A fitted model's guesses (not calculations)

[ML-DFT (r2SCAN)] amorphous SiO2/HfO2 with an oxide layer of 75% Sc and 25% Tl (remark: a learned potential made the glass; this method failed a lab check; the HfO2 is largely crystalline): threshold shift = -0.397 V
[ML-r²SCAN with HSE06 band edges] tetragonal tellurium(IV) oxide [#92], substitutional N on the Te site, at the chemical potential limit most favorable to the defect (remark: further charges may be stable): formation energy with Fermi level in mid gap = 3.35 eV
[ML-r²SCAN+rVV10 with HSE06 band edges] cubic YNiSb (110)/tetragonal SnO₂ (100) interface: valence offset (film less substrate) = 3.40 eV
[ML-DFT (r2SCAN)] triclinic Zr₉LaO₂₀(1 0 0) slab [#1], from the bulk band edges: ionization energy = 5.88 eV
[ML-DFT (r2SCAN)] orthorhombic Fe₃BC(0 1 1) slab [#63]: work function = 4.66 eV
[ML-DFT (r2SCAN)] La5Se4C [I4/m], (310) surface: surface energy = 0.55 J/m2
[ML-r²SCAN+rVV10 with HSE06 band edges] Y (101̄0)–single-layer h-BN interface (remark: this method failed a lab check): electron barrier = 1.41 eV
[ML-r²SCAN+rVV10 with HSE06 band edges] PdTe₂–single-layer GaTe interface (remark: this method failed a lab check): electron barrier = 1.03 eV
[ML-DFT (r2SCAN)] rhombohedral Hg₉As₄O₁₆ [#161]: formation energy = -0.86 eV/atom
[ML-DFT (r2SCAN)] MgHfZrCP2 [P3m1], (01-12) surface: surface energy = 1.14 J/m2
[ML-DFT (r2SCAN)] amorphous Si52Mg48 oxide (remark: a learned potential made the glass): predicted gap with tail states = 4.27 eV
[ML-DFT (r2SCAN)] hexagonal RuMg₃Y₁₀(101̄0) slab [#194]: surface energy = 0.99 J/m2